* Tl(0001) on B-ended NbB2(0001) (aluminium diboride structure): ML-r²SCAN+rVV10 (remark: this method failed a lab check) work of separation (WoS) 1.60 J m⁻²
* Ni(111) on WB(110) (α-MoB structure): ML-r²SCAN+rVV10 (remark: this method failed a lab check) work of separation (WoS) 4.30 J m⁻²
* YTaO4(−111) covered by Fe(110): ML-r²SCAN+rVV10 (remark: this method failed a lab check) work of separation (WoS) 1.42 J m⁻²
* Pt3Sn(111) on Hf-ended SrHfO3(101) (orthorhombic perovskite structure): ML-r²SCAN+rVV10 (remark: this method failed a lab check) work of separation (WoS) 1.37 J m⁻²